Machine-learning estimates, not calculations

surrogate DFT-r2SCAN gives Pt diffusing interstitially in rhombohedral yttrium oxyfluoride (R-3m) (charge state +2) a migration barrier of 1.99 eV. surrogate DFT-r2SCAN predicts that Br diffusing interstitially in rhombohedral lithium tantalate (R3c) (charge state -1) has a migration barrier of 1.11 eV. surrogate DFT-r2SCAN predicts that vanadium migration by the interstitial mechanism in SiO2 (P3221) (α-quartz, charge 0) has a migration barrier of 0.69 eV. ML-estimated DFT-r2SCAN predicts that P diffusing interstitially in rutile germanium dioxide (P42/mnm) (charge state -1) has a migration barrier of 1.55 eV. surrogate DFT-HSE06 gives diffusion of the K(Y)-Va(Y) complex in bixbyite yttrium oxide (Ia-3) (charge state -5) a migration barrier of 2.47 eV. surrogate DFT-r2SCAN predicts that diffusion of the I(Si)-Va(Si) complex in 3C-silicon carbide (F-43m) (charge state +1) has a migration barrier of 5.48 eV. estimated DFT-r2SCAN gives Ni migration by the interstitial mechanism in GaN (P63mc) (wurtzite, charge +1) a migration barrier of 0.82 eV. ML-DFT-HSE06 gives diffusion of the Te(S)-Va(S) complex in zinc-blende ZnS (F-43m) (charge state 0) a migration barrier of 2.91 eV. ML-predicted DFT-r2SCAN gives Au diffusing interstitially in fluorite-type calcium fluoride (Fm-3m) (charge state +1) a migration barrier of 1.27 eV. estimated DFT-r2SCAN predicts that Br diffusing interstitially in hexagonal lanthanum oxide (P-3m1) (charge state -1) has a migration barrier of 0.92 eV. estimated DFT-HSE06 gives diffusion of the S(O)-Va(O) complex in zircon-type ZrSiO4 (I41/amd) (charge state -2) a migration barrier of 4.34 eV. surrogate DFT-r2SCAN predicts that diffusion of the La(Zr)-Va(Zr) complex in rock-salt zirconium nitride (Fm-3m) has a migration barrier of 4.06 eV. estimated DFT-r2SCAN gives B migration by the interstitial mechanism in InGaZnO4 (P2/m) (ordered crystalline, charge +1) a migration barrier of 1.28 eV. surrogate DFT-r2SCAN predicts that Ti migration by the interstitial mechanism in SnO (P4/nmm) (tetragonal, charge +2) has a migration barrier of 1.05 eV. surrogate DFT-r2SCAN predicts that Ga migration by the interstitial mechanism in Ge (Fd-3m) (diamond-cubic, charge 0) has a migration barrier of 0.85 eV. ML-predicted DFT-r2SCAN gives Ta diffusing interstitially in zinc-blende aluminum arsenide (F-43m) (charge state +3) a migration barrier of 1.71 eV.